These calculated values have been blurred a little, so none is exact.

We report the approximate r2SCAN ΔE$_{seg}$ (bulk Si → interface) for tellurium substituted for germanium or silicon at the interface of Si$_{0.75}$Ge$_{0.25}$ grown on Si(110) (1.19×10¹⁴ atoms/cm²) (remark: the alloy is an ordered stand-in) as -0.1 eV.
For the In-for-Al or In-for-Ga substitution at the heterointerface of AlAs on (001)-oriented GaAs (1.56×10¹⁴ atoms/cm²), the approximate HSE06 interfacial segregation energy relative to bulk AlAs is about 0.0 eV.
For reference, the approximate r2SCAN interfacial segregation energy relative to bulk In$_{0.5}$Al$_{0.5}$As for the In$_{0.5}$Al$_{0.5}$As/InP(001) heterojunction with an interfacial Cu interstitial (1.43×10¹⁴ atoms/cm²) is -0.07 eV.
Within the approximate r2SCAN approximation, the interfacial segregation energy relative to bulk In$_{0.5}$Ga$_{0.5}$As for Mg substituting for Al, Ga or In at the In$_{0.5}$Al$_{0.5}$As/In$_{0.5}$Ga$_{0.5}$As(001) interface (1.44×10¹⁴ atoms/cm²) takes the value 0.11 eV.
Evaluating the interfacial segregation energy relative to bulk In$_{0.5}$Ga$_{0.5}$As for the C-for-As or C-for-P substitution at the heterointerface of In$_{0.5}$Ga$_{0.5}$As on (001)-oriented InP (1.43×10¹⁴ atoms/cm²) with approximate r2SCAN gives about 0.1 eV.
The table lists the approximate HSE06 interfacial segregation energy relative to bulk Al$_{0.25}$Ga$_{0.75}$As for sulfur occupying the arsenic site at the boundary between the Al$_{0.25}$Ga$_{0.75}$As layer and the underlying GaAs(001) (1.56×10¹⁴ atoms/cm²) as 0.0 eV.
If you need the interfacial segregation energy relative to bulk In$_{0.25}$Ga$_{0.75}$As for phosphorus occupying the arsenic site at the boundary between the In$_{0.25}$Ga$_{0.75}$As layer and the underlying GaAs(001) (1.56×10¹⁴ atoms/cm²), approximate HSE06 gives about -0.06 eV.
For the Si-for-Ga or Si-for-In substitution at the heterointerface of In$_{0.5}$Ga$_{0.5}$P on (001)-oriented GaAs (0.78×10¹⁴ atoms/cm²), we find the approximate r2SCAN interfacial segregation energy relative to bulk In$_{0.5}$Ga$_{0.5}$P to be about 0.05 eV.
Within approximate r2SCAN, the interfacial segregation energy relative to bulk GaSb for aluminum occupying the gallium site at the boundary between the InAs layer and the underlying GaSb(001) (1.33×10¹⁴ atoms/cm²) comes to about 0.01 eV.
For the interfacial segregation energy relative to bulk Si$_{0.5}$Ge$_{0.5}$ for Be in place of Ge or Si at the interface of Si0.5Ge0.5 on Si(001) (1.69×10¹⁴ per cm²) (remark: the alloy is an ordered stand-in), the approximate HSE06 value is about 0.08 eV.
Within the approximate r2SCAN approximation, the interfacial segregation energy relative to bulk Al$_{0.25}$Ga$_{0.75}$N for the B-for-Al or B-for-Ga substitution at the heterointerface of Al$_{0.25}$Ga$_{0.75}$N on (0001)-oriented GaN (0.71×10¹⁴ atoms/cm²) takes the value about 0.14 eV.
Method: approximate HSE06; property: interfacial segregation energy relative to bulk InP; structure: the S-for-As or S-for-P substitution at the heterointerface of In$_{0.5}$Al$_{0.5}$As on (001)-oriented InP (1.43×10¹⁴ atoms/cm²); value: 0.03 eV.
Next is interstitial hydrogen at the interface of Si$_{0.75}$Ge$_{0.25}$ grown on (110)-oriented silicon (0.6×10¹⁴ atoms/cm²) (remark: the alloy is an ordered stand-in), where approximate r2SCAN puts the ΔE$_{seg}$ (bulk Si → interface) at -0.06 eV.
This section concerns N in place of Ge or Si at the interface of Si0.5Ge0.5 on Si(001) (1.69×10¹⁴ per cm²) (remark: another sort of site lies lower; the alloy is an ordered stand-in), whose interfacial segregation energy relative to bulk Si$_{0.5}$Ge$_{0.5}$ in approximate HSE06 is about -0.3 eV.
Result for C_Ge or C_Si at the Ge/Si$_{0.25}$Ge$_{0.75}$(001) heterointerface (0.79×10¹⁴ atoms/cm²) (remark: the alloy is an ordered stand-in), approximate r2SCAN level, ΔE$_{seg}$ (bulk Ge → interface): about -0.1 eV.
